Properties predicted by machine learning for materials that may not exist.

* TbMo2Pt2 [I4/mmm]: ML-DFT (r2SCAN) shear wave velocity 2.20 km s⁻¹